Estimated by a model fitted to DFT

* R-3 ZnTiO3(10-14) on I-42d SiO2(001): surrogate r2SCAN+rVV10 work of interfacial separation 2.32 J/m²
* YCu$_5$(10-10) (P6/mmm) covered by MoP(10-10) (P-6m2): surrogate r2SCAN+rVV10 work of interfacial separation 3.34 J/m²
* Cs(100) (Im-3m) covered by LaMg(100) (Pm-3m): surrogate r2SCAN+rVV10 work of interfacial separation 0.39 J/m²
* Ir$_2$Si(001) (Pnma) covered by TiGe$_2$(111) (Fddd): surrogate r2SCAN+rVV10 work of interfacial separation 3.36 J/m²
* CaSc$_2$O$_4$(001) (Pnma) covered by NdSe(100) (Fm-3m): surrogate r2SCAN+rVV10 (remark: this method failed a lab check: work of separation) work of interfacial separation 1.1 J/m²
* YCo$_5$(10-10) (P6/mmm) covered by Hf(10-11) (P6$_3$/mmc): surrogate r2SCAN+rVV10 work of interfacial separation 5.01 J/m²
* C2/m Ta2Te3(20-1) on I4/m Ti5Se4(110): surrogate r2SCAN+rVV10 work of interfacial separation 0.61 J/m²
* CaPdF$_6$(01-12) (R-3) covered by ScPt$_3$(111) (Pm-3m): surrogate r2SCAN+rVV10 (remark: this method failed a lab check: work of separation) work of interfacial separation 2.59 J/m²